Surrogate-model predictions

ML-predicted HSE06 predicts that the (Ca_Al + P_O) complex in θ-Al2O3 (space group C2/m) (remark: shallow levels aren't counted) has a double acceptor level (2-/-) above Ev of 3.95 eV. surrogate HSE06 gives the (Be_C + F_i) complex in 4H-SiC (remark: shallow levels aren't counted) a donor level (0/+) above Ev of 1.02 eV. estimated HSE06 gives the (As_Hf + C_O) complex in ferroelectric orthorhombic HfO2 (remark: shallow levels aren't counted) a transition level (5+/7+) above Ev of 1.26 eV.